Machine-learning estimates, not calculations

Task: estimate the ML-r2SCAN meta-GGA result for migration of the S interstitial in aluminum arsenide (F-43m, cubic) (zinc-blende, q=-2).
Answer: migration barrier 1.32 eV

Task: estimate the ML-estimated HSE06 hybrid DFT result for the vacancy–F complex (V_Ga–F_i) in zinc-blende gallium arsenide.
Answer: binding energy (positive if they attract) (Fermi level at the conduction band's bottom) -0.51 eV